These calculated values have been blurred a little, so none is exact.

For the valence band step from BeSe to La₂Zr₂O₇ of the La₂Zr₂O₇(110) [Fd3̄m]/BeSe(110) [F4̄3m] interface, approximate r2SCAN+rVV10 with HSE06 band edges yields about -1.94 eV.
Note on a film of Re(0001) on HfO₂(001) (baddeleyite type) (remark: this method failed a lab check: a work of adhesion's change between two substrates): interface separation energy with approximate r2SCAN+rVV10 is about 2.05 J m⁻².
Method: approximate r2SCAN meta-GGA; property: energy at the top of the highest solute-atom jump; structure: diffusion of the N_S-Vac_S complex in hexagonal MoS₂ (P6₃/mmc, bulk 2H, charge state +1) (remark: In r2SCAN, at the highest saddle, a mostly empty level lies below the host's valence edge, so the defect may not quite hold this charge there); value: 3.25 eV.
We report the approximate r2SCAN+rVV10 with HSE06 band edges valence band step from CaSe to MgSc₂S₄ for the MgSc₂S₄(110) [Fd3̄m]/CaSe(100) [Fm3̄m] interface as -0.96 eV.
We report the approximate r2SCAN meta-GGA relative energy for Ga-site substitution in the 5th GaN atomic layer (main interface site taken as zero) for Be incorporated on Al or Ga sites at the AlN/GaN(0001) heterojunction interface (2.85·10¹⁴ at./cm²) as 0.02 eV.
Going by approximate r2SCAN meta-GGA, the change in band offsets (germanium relative to silicon) for C substituting for Ge or Si at the Ge/Si(110) heterointerface (0.8·10¹⁴ at./cm²) should be about -0.02 eV.
According to approximate r2SCAN meta-GGA, the segregation energy at the most favorable site for Tc in Ru at 600 K equals about 0.01 eV.
Modelling substitutional Zn on the Cu site adjacent to substitutional Zn on the Cu site in cuprite (Cu₂O) with approximate HSE06 hybrid DFT, one finds that the complex binding energy for neutral pair from neutral constituents (positive if bound) is 1.03 eV.
With approximate r2SCAN (Ansatz, relaxing), the segregation energy per defect for a Σ5(210) grain boundary in Cu with C in hole 1 and S for its roomy atom is about -0.75 eV.
With exchange and correlation described by approximate r2SCAN meta-GGA, the interface segregation energy with respect to a bulk-like site in GaAs for Sn in place of Ga or In at the interface of In0.5Ga0.5P on GaAs(001) (0.78×10¹⁴ per cm²) is about 0.1 eV.
For the n-type Schottky barrier for the AlN(101̄0)/RhAs interface (remark: this method failed its lab check), the approximate r2SCAN with HSE06 band edges value is 2.63 eV.
In this work, the segregation energy per defect for a Σ7(123) tungsten grain boundary containing an interstitial carbon impurity at site 1 at the approximate r2SCAN (Ansatz, relaxing) level is about -1.9 eV.
Note that the approximate r2SCAN with HSE06 band edges p-type Schottky barrier for the β-Ga₂O₃(100)/NbB₂ interface (remark: this method failed its lab check) is 4.0 eV.
With the approximate r2SCAN meta-GGA functional, the complex binding energy for (Ta_Hf–Vac_O)[-1] from Ta_Hf[-1] + Vac_O[0] (positive if bound) for an O vacancy defect adjacent to substitutional Ta on the Hf site in monoclinic ZrHfO₄ (Pc, modeled as an ordered alloy) works out to about 0.66 eV.
Within approximate HSE06 hybrid DFT, the donor level (+1/0) below Ec for substitutional Ti on the Mg site adjacent to substitutional B on the Mg site in cubic MgO (Fm3̄m) (remark: B_Mg–Ti_Mg can rearrange into a lower defect) comes to 1.09 eV.
Approximate r2SCAN meta-GGA puts the lowest obtained energy ΔE_min at 3.93 Å defect spacing and charge -2, measured from the closest-pair configuration for substitutional N on the O site adjacent to substitutional N on the O site in α-quartz GeO₂ at about 0.12 eV.
We consider a film of Sn(100) on V-terminated A15-structured V₃Si(001), for which the approximate r2SCAN+rVV10 interface separation energy is 2.3 J m⁻².
